Machine-learning estimates, not calculations

According to ML-predicted r2SCAN+rVV10, the quartz-type SiO2(0001)/CoAl(110) interface (remark: this method failed a lab check: a work of adhesion's change between two substrates) has an ideal work of separation (W_sep) of 0.2 J/m^2.
According to ML-predicted r2SCAN+rVV10, P4/nmm TaMoN(001)/R32 Ni3Se2(10-11) has a separation work of 1.5 J/m^2.
At the ML-predicted r2SCAN+rVV10 level, Pn-3m Cu2O(111)/P-3m1 Ba5Ta4O15(0001) shows a separation work of 0.7 J/m^2.
According to ML-predicted r2SCAN+rVV10, Pm-3m ZrRh3(110) on P-3m1 Sc2C(0001) has a separation work of 3.9 J/m^2.